formula  symmetry  method  below-bandgap Fresnel reflectance
Mg2BeO3  P-3m1  ML-HSE06  0.071
Bi2Mg2O5  P212121, #19  ML-HSE06  0.123
K3BS3O12  P-3m1, #164  ML-r²SCAN and HSE06  0.0371
CaTiF6  P-1, #2  ML-r²SCAN+U and HSE06  0.0333
Gd2Ag2TeS3  C2, #5  ML-r²SCAN  0.224
Al2Cs3F9  P63/mmc, #194  ML-HSE06  0.0309
B9C3F15  R-3  ML-HSE06  0.0337
SrLa2NiO6  P21  ML-r²SCAN  0.174
NbMgF6  P-1, #2  ML-HSE06  0.0335
CrSr3O6  C2/m, #12  ML-r²SCAN  0.166
Sc2Te2S  C2/m, #12  ML-HSE06  0.249
TiB3O6  Pmmm  ML-r²SCAN  0.071
HC(NH2)2GaI3  P21, #4  ML-HSE06  0.098
C16H12MoN8  P-1, #2  ML-HSE06  0.092
ZnCs3H5  I4/mcm, #140  ML-r²SCAN  0.076
Fe2Zn2MgSrO7  P21/c, #14  ML-HSE06  0.103
Sr9CdAs18N24O19  C2/m  ML-r²SCAN  0.105
MoSr3O6  C2/m, #12  ML-r²SCAN  0.118
Mo2Na2O7  Pbcn, #60  ML-HSE06  0.072
alpha-HIO3  -  ML-HSE06  0.106
Pt2La2O5  P42/m, #84  ML-r²SCAN  0.191
AlInLiSbN4  Pc, #7  ML-HSE06  0.147
GaAs3O9  P-4, #81  ML-r²SCAN+U and HSE06  0.0650
C3H5SbO2SZn  P212121, #19  ML-r²SCAN and r²SCAN+rVV10  0.100